Al0.4375Ga0.5625N/In0.25Ga0.75N on GaN(0001)
functional: ML-HSE06 with spin–orbit coupling
remark: this method failed a lab check
ΔEv (first layer relative to the second layer): -0.6 eV

junction between In0.1875Ga0.8125As0.25Sb0.75 and In0.375Ga0.625As0.5625Sb0.4375, coherently strained to (001)-oriented In0.75Al0.25As
functional: ML-HSE06 with spin–orbit coupling
remark: this method failed a lab check
ΔEv (first layer relative to the second layer): 0.2 eV

Ge0.875Sn0.125/In0.3125Al0.6875P on GaAs(001)
functional: ML-HSE06 with spin–orbit coupling
remark: this method failed a lab check
ΔEv (first layer relative to the second layer): 1.6 eV

junction between GaP0.5625As0.4375 and Al0.5In0.5P, coherently strained to (001)-oriented InP
functional: ML-HSE06 with spin–orbit coupling
remark: this method failed a lab check
ΔEv (first layer relative to the second layer): 0.6 eV

junction between Ga0.375In0.625P and In0.25Ga0.75As0.25P0.75, coherently strained to (001)-oriented GaAs
functional: ML-HSE06 with spin–orbit coupling
remark: this method failed a lab check
ΔEv (first layer relative to the second layer): -0.1 eV

junction between Ga0.75In0.25As and Ga0.6875In0.3125As, coherently strained to (001)-oriented GaAs
functional: ML-HSE06 with spin–orbit coupling
remark: this method failed a lab check
ΔEv (first layer relative to the second layer): 0.0 eV

junction between AlAs and Ga0.6875Al0.3125As, coherently strained to (001)-oriented In0.4375Ga0.5625As
functional: ML-HSE06 with spin–orbit coupling
remark: this method failed a lab check
ΔEv (first layer relative to the second layer): -0.4 eV

junction between Si and GaP0.125As0.875, coherently strained to (001)-oriented In0.125Ga0.875As
functional: ML-HSE06 with spin–orbit coupling
remark: this method failed a lab check
ΔEv (first layer relative to the second layer): 0.0 eV

In0.875Al0.125As0.8125Sb0.1875/Al0.625Ga0.375As0.4375Sb0.5625 on InP(001)
functional: ML-HSE06 with spin–orbit coupling
remark: this method failed a lab check
ΔEv (first layer relative to the second layer): 0.1 eV

junction between In0.8125Ga0.1875As0.1875P0.6875Sb0.125 and Al0.5Ga0.5As0.375Sb0.625, coherently strained to (001)-oriented InP
functional: ML-HSE06 with spin–orbit coupling
remark: this method failed a lab check
ΔEv (first layer relative to the second layer): -0.4 eV

junction between Ge0.53125Si0.46875 and Si, coherently strained to (110)-oriented Si0.96Ge0.04
functional: ML-HSE06 with spin–orbit coupling
remark: this method failed a lab check
ΔEv (first layer relative to the second layer): 0.6 eV

junction between In0.9375Al0.0625As0.9375Sb0.0625 and AlAs, coherently strained to (110)-oriented ZnTe
functional: ML-HSE06 with spin–orbit coupling
remark: this method failed a lab check
ΔEv (first layer relative to the second layer): 0.3 eV